Estimated by a model fitted to DFT

HfZrO4 [#7], C(O)-Li(i) associate, modeled as an ordered alloy; ML-HSE06; binding energy (positive if they attract) (Fermi level at the conduction band's bottom): 0.14 eV
wurtzite BeO [#186], W(Be)-Y(Be) associate; ML-estimated HSE06; binding energy (positive if they attract) (W_Be(-2) + Y_Be(-1) → W_Be–Y_Be(-3)): 1.47 eV
monoclinic ZrO2, P(O)-H(i) associate; ML-predicted HSE06; binding energy (positive if they attract) (P_O(-1) + H_i(-1) → P_O–H_i(-2)): 0.09 eV
diamond cubic Si [Fd-3m], Cr on Si's site next to Ti on Si's site; ML-predicted HSE06 (remark: shallow levels aren't counted); transition level above valence band (+2/+1): 0.2 eV